Learned estimates of DFT results for known or invented materials

* Al₂ZnGaCo₂ (space group P6₃mc): ML-DFT-r2SCAN C44 64.9 GPa
* YTiNbO₆ (space group P-31c): ML-DFT-r2SCAN estimated minimum vertical gap between the valence and conduction bands 3.86 eV
* BaScAlO4 (space group Imma): ML-DFT-r2SCAN specific heat at constant volume at 298 K 0.486 J/g·K
* Pb₃SI₃Cl (space group P2₁/m): ML-r2SCAN+rVV10 C44 11.6 GPa
* Mg₅Ru₂Bi₂ (space group P-1): ML-r2SCAN+rVV10 R at λ = 633 nm 49.6 %
* Mg₁₄Nb₂In₇Ru (space group P-43m): ML-DFT-r2SCAN Fermi-level density of states 0.360 per eV per atom
* Zr₄Al₂Tl₂Se₁₃ (space group P1): ML-DFT-HSE06 clamped-ion polarisability 83 Å³ per formula unit
* PdPtSe₄ (space group P2/m): ML-r2SCAN+rVV10 reflectance R(λ_dip) 56.4 %
* Ba₃SbP (space group P2₁/c): ML-r2SCAN and r2SCAN+rVV10 ωLO,max 243 1/cm
* La₅Co₂Sn (space group I4/mcm): ML-DFT-r2SCAN interband part of Im ε(ω) at a photon energy of 3 eV 13.0
* Li2MgHfNb2W3O18 (space group P3): ML-DFT-HSE06 estimated minimum direct band gap with spin-orbit coupling 4.57 eV
* Ti₂V₂Mo₃ (space group C2/m): ML-DFT-r2SCAN absorption cross section per unit volume of a small sphere in water from 400 to 700 nm 10.8 μm²/μm³
* Ba₃Mg₁₀Sn₂Se₉S₈ (space group C2): ML-r2SCAN+rVV10 shifted to the HSE06 gap refractive index n (λ → ∞) 2.20
* CsKBe₂Cl₆ (space group C2/c): ML-r2SCAN+rVV10 shifted to the HSE06 gap direct contribution to the absorption coefficient at 589 nm 0.0 per μm
* Ag6S15O (space group P21): ML-r2SCAN+rVV10 shifted to the HSE06 gap refractive index at a wavelength of 589 nm 2.81
* CuPuF₆ (space group R-3), at T = 300 K: ML-r2SCAN+U percent of lattice heat conduction due to interband phonon tunneling 11.0